Neural-network predictions for known or invented materials

Calculations on tetragonal YCoB (P4/nmm, no. 129) with ML-r²SCAN+rVV10 yield a position of the reflectivity dip of 410 nm.

With ML-r2SCAN, we obtain for cubic TaRh2Ga (Fm-3m, no. 225) a position of the reflectivity dip of 678 nm.

With ML-r2SCAN, we obtain for cubic InMgTiGa (F-43m, no. 216) a position of the reflectivity dip of 500 nm.

With ML-r2SCAN, we obtain for orthorhombic Pd2RhGe2 (Pmmn, no. 59) a position of the reflectivity dip of 543 nm.

With ML-r2SCAN, we obtain for tetragonal Ta5Sb4 (I4/m, no. 87) a position of the reflectivity dip of 450 nm.

Calculations on orthorhombic Zr4CuGe3 (Pmm2, no. 25) with ML-r2SCAN yield a position of the reflectivity dip of 509 nm.

With ML-r2SCAN, we obtain for orthorhombic Sr2AgCuSn4 (Amm2, no. 38) a position of the reflectivity dip of 539 nm.

With ML-r2SCAN, we obtain for orthorhombic Sc2Cu3MgAl4 (Cmm2, no. 35) a position of the reflectivity dip of 477 nm.